A fitted model's guesses for materials that may not exist (not calculations):

Sc2GePo in R-3m, rhombohedral by ML-r²SCAN -> modulus of elasticity in shear 41.4 GPa
K2Sr2BaO4 in Cm, monoclinic by ML-r²SCAN -> modulus of elasticity in shear 21.4 GPa
Y9Zn5Cr2Ir7 in Amm2, orthorhombic by ML-r²SCAN -> modulus of elasticity in shear 42.3 GPa
Th5BTe4 in I4/m, tetragonal by ML-r²SCAN -> modulus of elasticity in shear 33.5 GPa